Hint: Ge₀.₄₅Sn₀.₅₅O has an ML-estimated lowest direct gap of 2.98 electron volts.